Machine-learned estimates follow: all values approximate what the named method would give, and none is a calculation or measurement. Some random noise has been added.

If surrogate HSE06 is used for Co on Sc's site next to Si on Sc's site in cubic Sc2O3 (Ia-3), the resulting association energy (neutral defects, > 0 is attractive) is 0.8 eV.
In the surrogate HSE06 description of the Sn–Pd complex (Sn_Si–Pd_i) in zinc blende SiC, the E_bind for neutral defects (energy cost of separating the pair) is about 0.9 eV.
For reference, the surrogate HSE06 pair binding energy for ML WSe2 with cadmium substituting for W sitting right next to an added tantalum atom on top of the layer (remark: all defects neutral) is 4.97 eV.
The surrogate HSE06 number for the pairing energy (energy released on pairing) for neutral defects of a pair made of the Te vacancy and an As substitutional on Te in CdTe is 1.6 eV.
The association energy (neutral defects, positive = bound) for C incorporated on the B sublattice complexed with interstitial Al (C_B–Al_i) in c-boron nitride, according to surrogate HSE06, is 2.17 eV.
The surrogate HSE06 binding energy of the complex for neutral defects (> 0 is attractive) for the phosphorus–oxygen complex (P_{Te}–O_{Te}) in cadmium(II) telluride (CdTe) is about -0.2 eV.
Evaluating the Eb (> 0 is attractive) for neutral pair from neutral constituents for a S-for-O substitution neighboring an interstitial Na atom (S_O–Na_i) in hexagonal La2O3 (P-3m1, #164) with surrogate HSE06 gives about 0.5 eV.
This section concerns W on B's site next to interstitial Fe in h-BN (P63/mmc), whose binding energy of the complex (neutral defects, energy cost of separating the pair) in surrogate HSE06 is about 1.9 eV.
For a substitutional Ti impurity at the Si site next to the Pt interstitial in sinoite (Si2N2O), we find the surrogate HSE06 complex binding energy for neutral pair from neutral constituents (isolated defects minus complex) to be 1.8 eV.
We consider a pair made of substitutional Fe on the Ga site and a Ga vacancy in gallium phosphide (GaP), for which the surrogate HSE06 binding energy Eb (positive means attraction) for neutral pair from neutral constituents is about 0.8 eV.
With surrogate HSE06, the binding energy (positive if they attract) (between neutral defects) for As on Si's site next to interstitial H in α-quartz SiO2 (P3221) is 2.5 eV.
In surrogate HSE06, the binding energy for neutral pair from neutral constituents (energy cost of separating the pair) associated with Ta on Zn's site next to interstitial Ti in zinc-blende ZnSe (F-43m) is 2.25 eV.
The surrogate HSE06 prediction for the pair binding strength (energy by which the neutral pair lies below its separate neutral constituents) of an added silver atom on top of the layer and a single manganese adatom in adjacent positions in the ML WS2 lattice is about 1.15 eV.
The surrogate HSE06 binding energy E_b for neutral defects (> 0 is attractive) for a Se(O)-N(O) pair in θ-Al2O3 (C2/m) is 0.1 eV.
The table lists the surrogate HSE06 binding energy for neutral pair from neutral constituents (energy released on pairing) for Br on As's site next to H on As's site in cubic BAs (F-43m) as 1.35 eV.
In this work, the binding energy (positive if they attract) (between neutral defects) for the Ni–H complex (Ni_Si–H_C) in 4H-SiC (P6_3mc) at the surrogate HSE06 level is 2.78 eV.
